All results below come from a machine-learned surrogate that estimates what the named method would give; none is a calculation or measurement. Some random noise has been added.

Within the ML-estimated r²SCAN approximation, the segregation energy (dopant energy at the best interface site minus that inside the semiconductor) for a single tellurium atom replacing Si placed at the NiGa-on-Si(001) interface (remark: an idealized interface) takes the value -1.4 eV.
With the ML-estimated r²SCAN functional, the dopant segregation energy for the Se_Si substitutional defect placed at the LaH2-on-Si(111) interface (remark: an idealized interface) works out to -1.5 eV.
For a single oxygen interstitial at the Si(001) face beneath a layer of BaSi6 (remark: an idealized interface), we find the ML-estimated r²SCAN solute segregation energy (energy with the dopant at its preferred interface site less that with it in the semiconductor) to be about -2.0 eV.
The table lists the ML-estimated r²SCAN dopant segregation energy (positive if the dopant prefers the semiconductor interior to every interface site) for an interface between CoSi2 and Ge(111) containing an interstitial sulfur atom (remark: an idealized interface) as -1.5 eV.
In the case of gallium on a host lattice site sitting between the La (fcc) film and the Si(001) surface (remark: an idealized interface), the segregation energy from ML-estimated r²SCAN is -1.12 eV.
System: germanium on the Si sublattice placed at the ScGe-on-Si(110) interface (remark: an idealized interface); functional: ML-estimated r²SCAN; interface segregation energy (referenced to the dopant inside the semiconductor, negative if the best interface site attracts it): about -0.20 eV.
Density functional theory with ML-estimated r²SCAN puts the interface segregation energy for nitrogen at an interstitial site at the buried interface of OsO2 (relaxed from COD 9007542)-covered SiGe(001) (remark: an idealized interface) at about -1.9 eV.
Our ML-estimated r²SCAN estimate of the best-site segregation energy (interface minus semiconductor interior) for substitutional magnesium on the Si site at the interface of Si(001) with an overlayer of ScPt3 (remark: an idealized interface) is -3.1 eV.
When a single vanadium interstitial at the junction of GdSi and SiGe(110) (remark: an idealized interface) is treated with ML-estimated r²SCAN, the dopant segregation energy (positive if the dopant prefers the semiconductor interior to every interface site) is -3.8 eV.
Here the bulk-to-interface transfer energy (dopant energy at the best interface site minus that in the semiconductor) for an extra manganese atom between lattice sites in the interfacial region of Ta/Si(110) (remark: an idealized interface) is given by ML-estimated r²SCAN as -2.54 eV.
With exchange and correlation described by ML-estimated r²SCAN, the interfacial segregation energy (energy at the preferred interface site, taking the semiconductor interior as zero) for an interface between a-HfO1.22N0.52 and SiGe(001) containing carbon on the Si sublattice (remark: an idealized interface; a learned potential made the glass) is -1.30 eV.
The ML-estimated r²SCAN result for the bulk-to-interface transfer energy (dopant energy at the best interface site minus that in the semiconductor) of interstitial sulfur at the buried interface of a-Ca0.8Ge0.2O1.2-covered SiGe(001) (remark: an idealized interface; a learned potential made the glass) is about -2.0 eV.
The table lists the ML-estimated r²SCAN bulk-to-interface segregation energy for an extra nickel atom between lattice sites at the LaZn/Si(001) interface (remark: an idealized interface) as -1.9 eV.
Result for Gd3Si5 (AlB2 type with ordered vacancies) on Ge(001) with interstitial fluorine at the interface (remark: an idealized interface), ML-estimated r²SCAN level, best-site segregation energy (interface minus semiconductor interior): -3.48 eV.
Property: segregation energy (best interface site versus semiconductor bulk, negative values favour pile-up); system: substitutional boron at the buried interface of Sn-covered Si(110) (remark: an idealized interface); ML-estimated r²SCAN value: -0.6 eV.
Going by ML-estimated r²SCAN, the solute segregation energy (energy with the dopant at its preferred interface site less that with it in the semiconductor) for phosphorus at a site normally held by Si placed at the Ni2Ge (Co2Si type)-on-Si(110) interface (remark: an idealized interface) should be -0.6 eV.
